Within ML-HSE06, a (112)-oriented Li₃Th₃N₂F₂₁ surface (I4₁/a) (from the bulk band edges) is found to have an ionization energy of 10.27 eV.
Within ML-r²SCAN, TlScTe₂ (R3̄m) (remark: without LO-TO splitting) is found to have a highest Γ-point phonon frequency of 227 cm⁻¹.